Estimates, from a fitted model

ML-estimated refractive index
Sr₀.₉Ca₀.₁O₂H₂ is 1.59
I₀.₈₅Pt₀.₁₅ is 3.29
Cs₁.₅K₀.₅O is 1.96
Y4Si3O12 is 1.77
LaHf3AlTe3O15 is 2.02
Na₂Ca₂Mo₃O₁₂ is 1.79
Sm2Nb2As2O13 is 2.00
Pb₂SiCl₂O₃ is 2.03
Er₂Lu₂Tl₂S₅O₁₈ is 1.77
Ho₅ScZn₂SiO₁₃ is 1.94
TbYO₃ (Pnma) is 2.01
Cs₀.₈Rb₃.₂Zn₃F₁₀ is 1.48
Zn₃Fe₂Ge₆O₁₈ is 1.93
Sr2MgV2(H2O5)2 is 1.85
Li₂Ba(CO₃)₂ is 1.65
PdSnF₄ is 1.71
GeN₄SiSr₂ is 2.19
In₂Co₃Ge₃O₁₂ (Ia3̄d) is 1.98
Rb3ErI6 is 1.81
Mg0.029Hf0.029Al0.8855In0.0565N is 2.16
ScZr0.1F3 is 1.42
Na₂CaTe₂O₈ is 1.77
SrCdFe2O5 is 2.29
Ca₀.₃₁Sr₀.₁₁₄Cu₀.₂₆₆Ba₀.₃₁F₂ (Fm3̄m) is 1.48